Surrogate-model predictions

We ran estimated HSE06 on the nearest-neighbour configuration of the Sn-on-Al substitution and the In-on-Al substitution in wurtzite AlN (space group P63mc) and found that its binding energy (positive if they attract) (In_Al(0) + Sn_Al(-1) → In_Al–Sn_Al(-1)) is 0.12 eV.
We ran ML-estimated HSE06 on Na on Al's site next to Ti on Al's site in α-Al2O3 and found that its binding energy (positive if they attract) (Na_Al(-2) + Ti_Al(0) → Na_Al–Ti_Al(-2)) is 0.2 eV.
We ran estimated HSE06 on C on Zr's site next to P on Zr's site in monoclinic ZrO2 (space group P21/c) and found that its fixed-charge binding energy for C_Zr(+1) + P_Zr(+2) → C_Zr–P_Zr(+3) is 1.1 eV.
We ran surrogate HSE06 on O on Ge's site next to a vacancy of Si in zinc-blende SiGe (space group F-43m) (an ordered alloy) and found that its equilibrium binding energy at the conduction band's bottom is 2.37 eV.
When a single Na interstitial in the first coordination shell of a single Cu interstitial in β-Ga2O3 (space group C2/m) is calculated with ML-predicted HSE06, the fixed-charge binding energy for Cu_i(-1) + Na_i(+1) → Cu_i–Na_i(0) is 0.82 eV.
When La at a site normally held by Hf next to Se at a site normally held by O in HfO2 (space group Pca21) is calculated with surrogate HSE06, the pair binding energy (La_Hf(-1) + Se_O(0) → La_Hf–Se_O(-1)) is 0.26 eV.
When C on Si's site next to Ti on Si's site in 4H-SiC (space group P63mc) is calculated with ML-estimated HSE06, the binding energy with pair and constituents neutral is 0.07 eV.
We ran ML-HSE06 on the 1NN complex of In occupying one Zn site with Hf occupying one Zn site in wurtzite ZnO (space group P63mc) and found that its binding energy when E_F lies at mid-gap is -0.87 eV.
We ran ML-estimated HSE06 on silicon substituting for nitrogen next to an extra, interstitial lithium atom in β-Si3N4 and found that its fixed-charge binding energy (q = 0) is 1.12 eV.
We ran surrogate HSE06 on Ge on La's site next to Ta on La's site in hexagonal La2O3 and found that its charge-conserving binding energy for Ge_La(-1) + Ta_La(+2) → Ge_La–Ta_La(+1) is 0.66 eV.
When the Lu_In-Li_i pair in In0.5Ga0.5As, with In and Ga in alternate (001) planes (the real alloy is mostly random) is calculated with surrogate HSE06, the binding energy (positive if they attract) (Lu_In(0) + Li_i(+1) → Lu_In–Li_i(+1)) is 0.01 eV.
When the 1NN complex of a single O interstitial with one Mn atom in place of a host Al atom in zinc-blende AlAs is calculated with ML-HSE06, the binding energy for Mn_Al(0) + O_i(0) → Mn_Al–O_i(0) is 0.36 eV.